Neural-network predictions for materials that may not exist (not simulated directly)

We ran ML-r²SCAN on SrIrAs₂ (space group R3̄m) and found that its imaginary dielectric function ε2 (interband only) at 1.5 eV is 10.8.

We ran ML-r2SCAN+U on Ba3RhIr2O9 (space group P63/mmc) and found that its Debye velocity is 2.75 km/s.

We ran ML-r2SCAN+rVV10 on a trigonal InSiTe₃ (0001)/hexagonal Na₃P (0001) junction, lattice match 3 and found that its dipole potential step across the interface is 1.93 eV.

We ran ML-r²SCAN on La₂Rh₄PdSb₃ (space group C2/m) and found that its predicted E_gap with SO coupling is 0.00 eV.